crystal & symmetry & functional & remark & result \\
\hline
TiAl/Ge(001) interface & - & ML-r2SCAN with HSE06 band edges & this method failed a lab check & hole barrier 0.20 eV \\
Co$_7$Zn$_2$GaSn$_2$ & Cmmm & ML-DFT (r2SCAN) & - & interband ε2 (0.75 eV) 38.5 \\